Surrogate-model predictions (not calculations)

Calculations on Sc5Pd4Si6 [Immm] with ML-r²SCAN yield a N(EF) of 0.285 per eV per atom.

Calculations on RuGa5O4 [C2/m] with ML-GGA-PBEsol yield a N(EF) of 0.177 per eV per atom.

Calculations on AlPtNiSc [F-43m] with ML-r²SCAN yield a N(EF) of 0.392 per eV per atom.

Calculations on Cu15In3Ti2Zr2Si12 [R3m] with ML-r²SCAN yield a N(EF) of 0.235 per eV per atom.